Estimated by a model fitted to DFT

Crystal	Symmetry	Case	Theory	Remark	Result
GeO2	P3121	Mn migration by the interstitial mechanism, α-quartz, charge +1	estimated r2SCAN	-	migration barrier 0.38 eV
baddeleyite (ZrO2)	-	Ag substitutional on Zr next to a Ca substitutional on Zr	estimated HSE06	shallow levels aren't counted	(-3/-4) CTL above the VBM 2.36 eV
beta-Ga2O3	C2/m	La substitutional on Ga next to a W substitutional on Ga	estimated HSE06	-	E_b for (La_Ga-W_Ga)^× from La_Ga^× + W_Ga^× (positive = bound) 0.1 eV
monoclinic HfO2	P21/c	Cd substitutional on Hf next to a Si substitutional on Hf	ML-predicted HSE06	-	E_b for neutral defects (positive = bound) 1.04 eV
Al2O3	C2/m	Te migration by the interstitial mechanism, θ-phase, charge 0	ML-estimated HSE06	-	migration barrier 0.35 eV
Si	-	monovacancy next to a vanadium interstitial defect	ML-predicted HSE06	-	E_b for (Va_Si-vanadium_i)^• from Va_Si^× + vanadium_i^• (positive = bound) 2.42 eV
O1 Zn1	-	H interstitial defect next to the Zn self-interstitial	estimated HSE06	-	E_b for Fermi energy at the conduction band edge (positive = bound) -0.23 eV
As1 Ga1	-	Fe substitutional on Ga next to a Te substitutional on As	ML-predicted HSE06	-	E_b for (Fe_Ga-Te_As)^× from Fe_Ga′ + Te_As^• (positive = bound) 0.59 eV